an ML model of a dielectric-dependent hybrid + SOC predicts that a β-(ScₓGa₁₋ₓ)₂O₃ (x = 0.125)/β-Al₀.₂₅In₀.₂₅Ga₁.₅O₃ heterostructure, pseudomorphic on β-Al₁.₂₅In₀.₅Ga₀.₂₅O₃(010) (remark: this method failed a lab check) has a VBO (β-Sc₀.₂₅Ga₁.₇₅O₃ relative to β-Al₀.₂₅In₀.₂₅Ga₁.₅O₃) of 0.00 eV.
ML-r2SCAN+rVV10 gives amorphous AlSiYBON (23.2 at.% Al, 13 at.% Si, 5.6 at.% Y, 4.6 at.% B, 9.1 at.% O and 44.6 at.% N) (remark: a learned potential made the glass) an E of 198 GPa.
ML-r2SCAN+rVV10 with HSE06 band edges gives the hexagonal Ti(101̄0)/monoclinic GaTe(201̄) interface (remark: this method failed a lab check) a barrier height Φ_Bn of 1.18 eV.
ML-r2SCAN with HSE06 band edges gives CrB deposited on BeTe(110) (remark: this method failed a lab check) a barrier height Φ_Bn of 1.54 eV.
ML-r2SCAN gives triclinic titanium vanadium chromium telluride (Ti₂V₆CrTe₁₂) (P1) a bulk modulus K of 49.0 GPa.
ML-r2SCAN+rVV10 with HSE06 band edges predicts that the fcc Pd(100)/perovskite CaSnO₃(001) interface, coincidence cell 2 (remark: this method failed a lab check) has a barrier height Φ_Bn of 1.17 eV.
ML-r2SCAN with HSE06 band edges predicts that MgLa on α-Ga2O3(0001) (remark: this method failed a lab check) has a barrier height Φ_Bn of -0.13 eV.
ML-r2SCAN+rVV10 gives the ML ZrNCl/PtTe interface an unrelaxed W_sep of 0.23 J m⁻².
ML-r2SCAN+rVV10 predicts that triclinic In₈AuAs₇S₃₂ (P1) (temperature: 300) has a Tr(κ_L)/3 of the isotopically pure material at room temperature (BTE, r2SCAN functional) of 0.95 W/(m K).
ML-r2SCAN predicts that KBa6ScZr2Ti6O24 (Cm) has a bulk modulus K of 134 GPa.
ML-r2SCAN+rVV10 with HSE06 band edges predicts that monolayer PtTe2 on Pd(100) (remark: this method failed a lab check) has a barrier height Φ_Bn of 1.01 eV.
an ML model of the study of a defect (r2SCAN+rVV10, against HSE06's band edges) predicts that Y on Cd's site in CdAlSbS (Pmn21) (remark: further charges may be stable) has a ΔH_f of the defect at E_F = E_VBM + E_g/2 in its most favorable growth limit of 1.46 eV.
ML-r2SCAN, quasi-harmonic to first order gives orthorhombic lithium copper sulfide (Li₃CuS₂) (Ibam) a r²SCAN orientation-averaged coefficient of linear thermal expansion at room temperature of 22.9 10⁻⁶/K.
ML-r2SCAN gives amorphous LaSiON (28.9 at.% La, 12.4 at.% Si, 39.9 at.% O and 18.8 at.% N) (remark: a learned potential made the glass) an estimated gap with tail states of 2.85 eV.
ML-r2SCAN+rVV10 predicts that P-6m2 MoP(10-10) on P63/mmc Ru(10-10), fit 3 (remark: this method failed a lab check) has a W_sep of 4.69 J m⁻².
ML-r2SCAN predicts that the (11-1) surface of LiNdP4O12 (C2/c) (remark: 4f levels left out) has an ionisation energy of 7.96 eV.
ML-r2SCAN predicts that tetragonal intermetallic MnPt₁₂Al₃ (P4/mmm) has an E_form of -0.67 eV atom⁻¹.
an ML model of a dielectric-dependent hybrid + SOC gives a NaTaO₃/KTaO₃ heterostructure, pseudomorphic on LaAl₀.₂₅Sc₀.₇₅O₃(001) (remark: this method failed a lab check) a VBO (NaTaO₃ relative to KTaO₃) of -0.02 eV.
ML-r2SCAN predicts that monoclinic potassium strontium actinium oxide (K₃SrAc₂O₆) (C2/m) has a ρ(300 K) of 105 uOhm cm.
an ML model of a learned potential gives amorphous MgSiTiON (24 at.% Mg, 16.1 at.% Si, 3.5 at.% Ti, 42.9 at.% O and 13.5 at.% N) a ρ of 2.89 g/cm³.
ML-r2SCAN gives a cubic intermetallic Au₇Sn(111) slab (Fm3̄m) a surface energy γ of 0.72 J m⁻².
ML-r2SCAN+rVV10 predicts that TlSr2F7 (P21/c) has an estimated electronic band gap of 4.07 eV.
ML-r2SCAN gives a trigonal intermetallic YZr₂Ca₃(011̄2) slab (P3̄m1) a workfunction of 2.99 eV.
ML-GW (G0W0@r2SCAN) predicts that triclinic La₂Sr₂Ba₄PoS₆O₂ (P1) has an estimated electronic band gap of 2.89 eV.